Throughout this document, values are a machine-learned model's estimates of what the named functional would produce, not calculations or measurements. Some random noise has been added.

For one Cl atom adsorbed on the sheet and an added Al atom on top of the layer on neighbouring sites in monolayer WSe2 (remark: all defects neutral), surrogate HSE06 gives the pairwise binding energy as 3.1 eV.
The surrogate HSE06 neutral-pair binding energy (positive when the pair is more stable than its separate neutral parts) for a defect pair in β-Ga2O3 with As at a site normally held by O next to a single Te atom replacing O is 0.35 eV.
For 3C-SiC containing the Cr interstitial and one Li atom in place of a host Si atom as nearest neighbours, the binding energy (neutral pair relative to its separate neutral parts, positive if bound) at the surrogate HSE06 level of theory is 5.50 eV.
For the nearest-neighbour pair of one Sc atom in place of a host Sn atom and a single Co interstitial in rutile SnO2, surrogate HSE06 gives the binding energy (cost of moving the two defects far apart, all species neutral) as 3.5 eV.
Surrogate HSE06 neutral-state binding energy for the nearest-neighbour pair of Ge substituting for La and P occupying one O site in LaAlO3 (R-3c): 5.0 eV.
System: 3C-SiC containing a single Te atom replacing C and the Na_i defect as nearest neighbours; functional: surrogate HSE06; binding energy (cost of moving the two defects far apart, all species neutral): about -0.22 eV.
